These calculated values have been blurred a little, so none is exact

When the F-on-O substitution and a single Y atom replacing Hf side by side in monoclinic HfO2 (P21/c) is calculated with approximate HSE06, the charge-neutral pair binding energy is 5.46 eV. We ran approximate HSE06 on the F_O-V_Hf pair in zircon-type HfSiO4 and found that its binding energy associated with F_O(+1) + v_Hf(-2) → F_O–v_Hf(-1) is 2.69 eV. We ran approximate HSE06 on a complex of nitrogen at an oxygen site and tantalum at a hafnium site in HfZrO4 (Pc) (an ordered alloy) and found that its binding energy for N_O(+1) + Ta_Hf(+1) → N_O–Ta_Hf(+2) is 0.13 eV. When substitutional As on the Ge sublattice next to a V_Ge vacancy in diamond-cubic Ge (Fd-3m) is calculated with approximate HSE06, the binding energy for As_Ge(+1) + v_Ge(-4) → As_Ge–v_Ge(-3) is 1.46 eV. When the N_O-F_i complex in quartz (SiO2) (P3221) is calculated with approximate HSE06 (remark: N_O–F_i can rearrange into a lower defect; F_i can rearrange into a lower defect), the energy gain upon N_O(+1) + F_i(0) → N_O–F_i(+1) is 3.26 eV. We ran approximate HSE06 on the Se_As-Zn_Ga pair in zinc-blende GaAs and found that its pair binding energy for a Fermi level at the conduction band's bottom is 0.42 eV. When the Ga_Si substitutional defect adjacent to the Pt_Si substitutional defect in silicon is calculated with approximate HSE06, the stabilization energy of the pair in Ga_Si(-1) + Pt_Si(+2) → Ga_Si–Pt_Si(+1) is 0.84 eV. We ran approximate HSE06 on substitutional Cl on the O site as a nearest neighbour of substitutional Ag on the Zn site in wurtzite ZnO (P63mc) and found that its binding energy (positive if they attract) (Fermi level at mid-gap) is 0.92 eV.